These calculated values have been blurred a little, so none is exact

Q: What does approximate HSE06 give for a defect pair of H at an interstitial site and Ta replacing Hf in ferroelectric orthorhombic hafnium oxide (remark: some electrons of Ta_Hf–H_i(-5) may be the host's own)?
A: The (3−/5−) thermodynamic transition level above the valence band edge is 5.72 eV.